{"formula": "(1 0 1)-oriented tetragonal LaIr2Ga2N surface", "sg": "I4/mmm", "xc": "an ML model of the study of adsorption in HSE06+D4 (starting from r2SCAN's structures)", "ΔE_ads of H (HSE06-D4) [eV]": -0.95}